Estimates for ideal, clean interfaces

formula	theory	remark	work of separation [J/m2]
HoTl (111) (Pm-3m) deposited on dititanium oxide (0001) (P-3m1)	ML-r²SCAN+rVV10	-	3.1
Pnma NiSi(011) on P-6m2 MoC(11-20)	ML-r²SCAN+rVV10	-	4.2
SrSn (010) (Cmcm) deposited on molybdenum phosphide (10-11) (P-6m2)	ML-r²SCAN+rVV10	-	1.6
LiC (112) (Immm) deposited on neodymium diselenide (100) (P2<sub>1</sub>/c)	ML-r²SCAN+rVV10	-	0.6
Pm-3n V3Sb(100) on Fm-3m K2SnCl6(100)	ML-r²SCAN+rVV10	this method failed a lab check: work of separation	1.2
Ti<sub>6</sub>O (10-10) (P-31c) deposited on copper germanide (100) (Pmmn)	ML-r²SCAN+rVV10	-	3.4
thorium mononitride (111) (Fm-3m) deposited on Pd<sub>3</sub>Sn (111) (Pm-3m)	ML-r²SCAN+rVV10	-	3.6
nickel (001) in contact with B-terminated aluminium diboride-structured vanadium diboride (0001)	ML-r²SCAN+rVV10	this method has passed no lab check, and failed one on pairs that react	5.2
TaNi<sub>2</sub> (001) (I4/mmm) deposited on zirconium silicate (110) (I4<sub>1</sub>/amd)	ML-r²SCAN+rVV10	this method failed a lab check: work of separation	1.3
Pm-3m YAg(111) on Cmce Ba5Sb4(201)	ML-r²SCAN+rVV10	this method failed a lab check: work of separation	1.5
nickel monoboride (111) (Cmcm) deposited on lithium zinc phosphide (110) (F-43m)	ML-r²SCAN+rVV10	this method failed a lab check: work of separation	1.3
Pm-3m TaIr3(110) on I-42d CuGaSe2(110)	ML-r²SCAN+rVV10	this method failed a lab check: work of separation	2.7